Estimates, from a fitted model

# ML-estimated lattice constant a [nm]; ML-estimated formation enthalpy [eV/atom]; ML-estimated volume modulus [GPa]; ML-estimated room-temperature thermal conductivity [W/(m K)]; ML-estimated average volume per atom [Å³]
La12Nd2P7 (P-6): 0.84 -1.15 61 3.9 28.5
cubic KTaCrO6 (Fd-3m): 0.84 -2.34 46.3 2.0 15.42
tetragonal Ca2VReO6 (I4/m): 0.72 -2.66 174 3.2 11.28
hexagonal Y0.9Ta0.1 (P6/mmm): 0.81 -0.07 45.8 3.9 31.1
cubic Mn3Cu0.89Rh0.11N0.87 (Pm-3m): 0.391 -0.25 125 11 12.16
tetragonal Ba2Mg2As2O (I4/mmm): 0.448 -1.62 52 1.5 24.0
tetragonal NiPb4 (P4/nbm): 0.67 -0.01 47.8 16 25.3
cubic Y0.9Ga0.1F1.92 (Fm-3m): 0.83 -3.79 74 2.3 15.12